Estimates, from a fitted model

Columns: ML-estimated highest Γ-point phonon frequency [cm⁻¹]; ML-estimated volume per atom V₀ [Å³]
BaMo0.02W0.98O3 (space group P21/m, monoclinic) 668 13.66
Cu2AsHSe5 1078 21.5
AgCr2NaO7 933 14.04
CdH4Br2O2 2633 15.10
RhVTe4 260 24.4
C2Cl2O (space group P21/c, monoclinic) 1708 18.84
Sr2Si2NiMoO10 1076 13.02
V0.9Zn0.1O2 900 11.72
GdTeO4 755 13.36
Tl3VO4 787 19.33
HTaSi3O9 (space group P-6c2, hexagonal) 1730 13.16
K4INO4 1157 21.4
ZnB2PdO6 1174 9.22
Dy3BSO9 1416 11.71
GdAl3 325 19.83
YTeS0.01F0.99 345 23.7